Output of a DFT surrogate for real and hypothetical materials (not calculations):

ML-hybrid DFT (HSE06) predicts that NiNa2F4 (Pbam) has a predicted band gap of 6.21 eV.
ML-hybrid DFT (HSE06) predicts that Sb3MnO8 (P3221) has a predicted band gap of 1.49 eV.